## PrIr4B4 (space group P42/n)
ML-DFT-r2SCAN results
elastic constant (C44): 88 GPa

## hexagonal ThSe2ZrN4 (space group P-62m, no. 189)
ML-DFT-r2SCAN results
net magnetic moment: 0.00 μB/atom

## tetragonal YCrAuGe2 (yttrium chromium gold germanide) (space group I-4m2, no. 119)
ML-DFT-r2SCAN results
elastic constant (C11): 143 GPa

## tetragonal Ga2SnTe (gallium tin telluride) (space group I-42d, no. 122)
ML-r2SCAN+rVV10 results
volume: 30 Å³/atom

## cubic TaRuRhZn intermetallic (space group F-43m, no. 216)
ML-DFT-r2SCAN results
elastic constant (C12): 184 GPa

## tetragonal NbCo3Ga2 intermetallic (space group P4/mmm, no. 123)
ML-DFT-r2SCAN results
reflectance (550 nm): 50 %

## tetragonal ScRuSn2 intermetallic (space group I4/mmm, no. 139)
ML-DFT-r2SCAN results
resistivity times mean free path along worst axis: 18 ×10⁻¹⁶ Ω m²

## triclinic LiV(NO4)F (space group P-1, no. 2)
ML-r2SCAN+U and HSE06 results
highest polar longitudinal frequency: 1573 cm-1

## cubic BeGe (beryllium germanide) (space group P2_13, no. 198)
ML-DFT-r2SCAN results
interband ε2 (1.5 eV): 30

## Ni2SO5 (space group Pnma)
ML-DFT-HSE06 results
birefringence: 0.03

## trigonal Mg3Zr5Fe3Pt3 intermetallic (space group P-31m, no. 162)
ML-DFT-r2SCAN results
lowest plasmon: 14 eV

## hexagonal Hg2Mn3O8 (mercury manganese oxide) (space group P6_3mc, no. 186), at 300 K
ML-r2SCAN+U results
tunnelling percent of conductivity: 7